Estimates, from a fitted model

Each compound, then its ML-estimated thermal conductivity [W/(m K)]
Eu2Ge6Lu2O21Yb2 is 3.7
DySc6Ga6 is 7.9
I2_12_12_1 GdLu7O12 is 6.2
Fe2Al3 is 10
I4_1/a AgF4Y is 1.6
NaZnO is 3.9
GeP14Cd is 3.2
Pnma YSi0.15Sn0.85Ni is 13
LiGaBeHg3Te6 is 0.73
YSiPd is 13
Fe3O is 10
Ge0.94Si0.06O2 is 11
P6_3mc Y0.02Al0.98N is 45
Ba4Zn3F14 is 1.8
Sm2ScCu2O is 5.1
ZrSe0.3S2.7 is 3.8
Ca3GaSb3 is 1.5
NbAl0.94Bi0.06O4 is 1.8
Lu0.2Y0.8Ga3 is 30
Cs4P2O7 is 1.0
RuVO4 is 7.8
F-43m TmCuSb is 7.7
Ba4Hf3S10 is 1.0
BAg3 is 40